Estimated by a model fitted to DFT

Pm-3m Pd<sub>3</sub>Sn(111)/R32 Ni<sub>3</sub>S<sub>2</sub>(10-11)
functional: estimated r2SCAN+rVV10
work of separation (WoS): 1.68 J m⁻²

interface between Pd(111) and rock salt-type TiC(001)
functional: estimated r2SCAN+rVV10
remark: this method has passed no lab check, and failed one on pairs that react
interfacial cleavage energy: 3.02 J m⁻²

Pm-3m ScPd<sub>3</sub>(110)/Pmc2<sub>1</sub> InGaN<sub>2</sub>(100) [wurtzite (11-20)]
functional: estimated r2SCAN+rVV10
remark: this method failed a lab check: work of separation
work of separation (WoS): 2.29 J m⁻²

Immm Ti<sub>3</sub>B<sub>4</sub>(001)/F-43m AlP(110)
functional: estimated r2SCAN+rVV10
remark: this method failed a lab check: work of separation
work of separation (WoS): 2.15 J m⁻²

C2/m TaAs<sub>2</sub>(10-1)/Cmcm TiSi<sub>2</sub>(010)
functional: estimated r2SCAN+rVV10
work of separation (WoS): 2.29 J m⁻²

I4/mcm Fe<sub>2</sub>B(101)/Im-3m W(110)
functional: estimated r2SCAN+rVV10
work of separation (WoS): 4.96 J m⁻²

P63mc BeO(11-20) on Fddd RuGa2(010)
functional: estimated r2SCAN+rVV10
work of separation (WoS): 0.55 J m⁻²

Pnnm FeAs<sub>2</sub>(001)/R-3m B<sub>6</sub>P(0001)
functional: estimated r2SCAN+rVV10
work of separation (WoS): 3.29 J m⁻²